Within ML-r2SCAN+rVV10, a bilayer of FeI2 (remark: this method failed a lab check) is found to have a work of adhesion (W_ad) of 0.216 J m⁻².
Within ML-r2SCAN+rVV10, a bilayer of WCu2Se4 (remark: this method failed a lab check) is found to have a work of adhesion (W_ad) of 0.311 J m⁻².
a bilayer of CaThCl6 was studied in ML-r2SCAN+rVV10 (remark: this method failed a lab check), where its work of adhesion (W_ad) equals 0.347 J m⁻².
a bilayer of BaI2 was studied in ML-r2SCAN+rVV10 (remark: this method failed a lab check), where its work of adhesion (W_ad) equals 0.228 J m⁻².
bilayer PbBr2 was studied in ML-r2SCAN+rVV10 (remark: this method failed a lab check), where its work of adhesion (W_ad) equals 0.200 J m⁻².
Within ML-r2SCAN+rVV10, a bilayer of OsSSe (remark: this method failed a lab check) is found to have a work of adhesion (W_ad) of 0.441 J m⁻².
a bilayer of NbCoTe4 was studied in ML-r2SCAN+rVV10 (remark: this method failed a lab check), where its work of adhesion (W_ad) equals 0.365 J m⁻².
Within ML-r2SCAN+rVV10, a bilayer of Ag2ClF(H2O) (remark: this method failed a lab check) is found to have a work of adhesion (W_ad) of 0.595 J m⁻².
a bilayer of Ni2SbTe2 was studied in ML-r2SCAN+rVV10 (remark: this method failed a lab check), where its work of adhesion (W_ad) equals 0.423 J m⁻².
a bilayer of Sb2Se3 was studied in ML-r2SCAN+rVV10 (remark: this method failed a lab check), where its work of adhesion (W_ad) equals 0.302 J m⁻².
bilayer SbIO4 was studied in ML-r2SCAN+rVV10 (remark: this method failed a lab check), where its work of adhesion (W_ad) equals 0.605 J m⁻².
Within ML-r2SCAN+rVV10, a bilayer of ClO2 (remark: this method failed a lab check) is found to have a work of adhesion (W_ad) of 0.218 J m⁻².
a bilayer of AgInP2Se6 was studied in ML-r2SCAN+rVV10 (remark: this method failed a lab check), where its work of adhesion (W_ad) equals 0.266 J m⁻².
bilayer MnAs2Se4 was studied in ML-r2SCAN+rVV10 (remark: this method failed a lab check), where its work of adhesion (W_ad) equals 0.307 J m⁻².
Within ML-r2SCAN+rVV10, a bilayer of Cr2Te3 (remark: this method failed a lab check) is found to have a work of adhesion (W_ad) of 0.368 J m⁻².
a bilayer of BrAsS was studied in ML-r2SCAN+rVV10 (remark: this method failed a lab check), where its work of adhesion (W_ad) equals 0.244 J m⁻².
Within ML-r2SCAN+rVV10, a bilayer of FeCl3 (remark: this method failed a lab check) is found to have a work of adhesion (W_ad) of 0.192 J m⁻².
Within ML-r2SCAN+rVV10, a bilayer of SiBiSe (remark: this method failed a lab check) is found to have a work of adhesion (W_ad) of 0.288 J m⁻².
a bilayer of SrTiBr6 was studied in ML-r2SCAN+rVV10 (remark: this method failed a lab check), where its work of adhesion (W_ad) equals 0.226 J m⁻².
Within ML-r2SCAN+rVV10, a bilayer of ThLaTe6 (remark: this method failed a lab check) is found to have a work of adhesion (W_ad) of 0.364 J m⁻².
Within ML-r2SCAN+rVV10, bilayer Ca(OH)2 (remark: this method failed a lab check) is found to have a work of adhesion (W_ad) of 0.461 J m⁻².
a bilayer of AlOBr was studied in ML-r2SCAN+rVV10 (remark: this method failed a lab check), where its work of adhesion (W_ad) equals 0.224 J m⁻².
Within ML-r2SCAN+rVV10, a bilayer of ScCuP2Si6 (remark: this method failed a lab check) is found to have a work of adhesion (W_ad) of 0.376 J m⁻².
Within ML-r2SCAN+rVV10, a bilayer of GeTiSe (remark: this method failed a lab check) is found to have a work of adhesion (W_ad) of 0.463 J m⁻².
bilayer SiAsSe was studied in ML-r2SCAN+rVV10 (remark: this method failed a lab check), where its work of adhesion (W_ad) equals 0.262 J m⁻².
a bilayer of CuTe2Cl was studied in ML-r2SCAN+rVV10 (remark: this method failed a lab check), where its work of adhesion (W_ad) equals 0.329 J m⁻².
Within ML-r2SCAN+rVV10, a bilayer of Li3TeO3(OH) (remark: this method failed a lab check) is found to have a work of adhesion (W_ad) of 0.290 J m⁻².
Within ML-r2SCAN+rVV10, a bilayer of TiOBr (remark: this method failed a lab check) is found to have a work of adhesion (W_ad) of 0.232 J m⁻².
a bilayer of CaHCl was studied in ML-r2SCAN+rVV10 (remark: this method failed a lab check), where its work of adhesion (W_ad) equals 0.363 J m⁻².
Within ML-r2SCAN+rVV10, a bilayer of AgRe (remark: this method failed a lab check) is found to have a work of adhesion (W_ad) of 0.423 J m⁻².
Within ML-r2SCAN+rVV10, bilayer CrAg2Se4 (remark: this method failed a lab check) is found to have a work of adhesion (W_ad) of 0.347 J m⁻².
a bilayer of TaNiTe5 was studied in ML-r2SCAN+rVV10 (remark: this method failed a lab check), where its work of adhesion (W_ad) equals 0.347 J m⁻².